- Ni3(LaO3)2 [Pnnm]: ML-r2SCAN+U isochoric specific heat at 298 K 0.411 J/(g K)
- InWN3 [R-3m]: ML-r2SCANh density 7.43 g/cm³